cubic Th3Mn in Pm-3m
functional: ML-r2SCAN
magnitude of the spin polarisation P at the Fermi energy: 0 %